Wherever a method is named below, the value is a machine-learned estimate of what it would give, not a calculation or measurement. Some random noise has been added.

The short answer is that the ML-estimated r2SCAN relaxed work of separation (impurity left on the energetically preferred surface) for a film of Al(111) on HfC(110) (rock salt structure) with a sheet density of 6.6e14 C atoms per cm² at the interface (remark: not checked against measurements) is about 2.27 J/m².
When an interface holding 12.4 S atoms per square nanometre between Sb(0001) and LaPO4(010) (monazite structure) (remark: not checked against measurements) is treated with ML-estimated r2SCAN, the relaxed separation work (lower of the values for leaving the impurity on the film or on the substrate) is 0.2 J/m2.
Property: relaxed work of separation (cost per unit area of detaching the film, with the impurity on the more favourable face); system: β-gallia-type Al2O3(100) covered first with 9.2e14 Cl atoms per square centimetre and then with RuAl(110) (remark: not checked against measurements); ML-estimated r2SCAN value: 0.16 J/m².
The ML-estimated r2SCAN+rVV10 number for the relaxed separation energy per unit area of the W(110)/α-cristobalite-type SiO2(111) interface after the addition of P at a dose of 5.7e14 cm^-2 (remark: this method failed a lab check: a work of adhesion's change between two substrates) is about 0.7 J/m2.
Next is the Ir(111)/GeO2(0001) (quartz structure) interface after the addition of F at an areal density of 13.1 nm^-2 (remark: not checked against measurements), where ML-estimated r2SCAN puts the work of separation after relaxation at 0.2 J/m².
The value we adopt for the ML-estimated r2SCAN relaxed film-substrate work of separation of an overlayer of Ag(111) on Ca-ended CaSnO3(010) (orthorhombic perovskite structure) with 9.6e14 atoms/cm² of Zr at the buried interface (remark: not checked against measurements) is about 2.2 J/m2.
For anti-rutile-type Ti2N(101) coated with La(111), with 7.0e14 Zr atoms per square centimetre at the boundary (remark: not checked against measurements), the relaxed adhesion energy (work per area to split the interface, minimized over which surface keeps the impurity) at the ML-estimated r2SCAN level of theory is 1.88 J/m².
For Pt3Sn(111) in contact with fluorite-type CaF2(111) across an interface containing 10.1 atoms of O per square nanometre (remark: not checked against measurements), we find the ML-estimated r2SCAN separation energy per unit area (after relaxation, impurity kept on the side that minimizes the energy) to be 0.2 J/m².
For a system consisting of an overlayer of Na(110) on B-ended TiB2(0001) (aluminium diboride structure) with S at a coverage of 1/3 ML at the buried interface (remark: not checked against measurements), the ML-estimated r2SCAN relaxed separation work is 1.4 J/m².
The short answer is that the ML-estimated r2SCAN relaxed adhesion energy (work per area to split the interface, minimized over which surface keeps the impurity) for a film of Re(0001) on WO3(010) (monoclinic tungsten trioxide structure) with 8.1e14 O atoms per square centimetre at the interface (remark: not checked against measurements) is 0.7 J/m2.
Applied to the TiN(001)/sinoite-type Si2N2O(110) stack with S at 1/3 monolayer coverage between the layers (remark: not checked against measurements), ML-estimated r2SCAN gives the relaxed interfacial work of separation as 0.2 J/m².
Our ML-estimated r2SCAN+rVV10 estimate of the relaxed separation work (lower of the values for leaving the impurity on the film or on the substrate) for the Al3Sc(111)/TiSi2(001) (C49 structure) interface after the addition of 12.7 atoms of S per square nanometre (remark: this method has passed no lab check, and failed one on pairs that react) is 1.7 J/m².
Within ML-estimated r2SCAN+rVV10, the work of separation after relaxation for Pd(111) deposited over F at 1/4 monolayer coverage on ZrO2(210) (polar orthorhombic hafnia structure) (remark: this method failed a lab check: a work of adhesion's change between two substrates) comes to 1.3 J/m².
For reference, the ML-estimated r2SCAN+rVV10 film-substrate work of separation (including relaxation, with the impurity remaining on the surface where it is more stable) for the Cu(111)/Ta-ended TaN(0001) (tungsten carbide structure) junction incorporating H at 13.5 atoms per nm² (remark: this method has passed no lab check, and failed one on pairs that react) is 2.07 J/m2.
For the work of separation (relaxed separated slabs minus the joined interface, per unit area, with the impurity on its preferred side) of the Cu(111)/TiSi-ended Ti5Si3(10-11) (Mn5Si3 structure) boundary decorated with H at a coverage of 0.24 ML (remark: not checked against measurements), ML-estimated r2SCAN yields 2.3 J/m2.
For the Sn(100)/ε-TaN-type TaN(11-20) boundary decorated with 6.7e14 B atoms per square centimetre (remark: not checked against measurements), the relaxed work of adhesion at the ML-estimated r2SCAN level of theory is 1.16 J/m².
When Cu3Au(111) on rock salt-type MgO(001) with Ti at 0.54 monolayer coverage where the two meet (remark: not checked against measurements) is treated with ML-estimated r2SCAN, the relaxed separation energy per unit area is 1.6 J/m2.
